V2ZnMoPt12 in P2/m by ML-DFT (r2SCAN) => highest plasma frequency 3.83 eV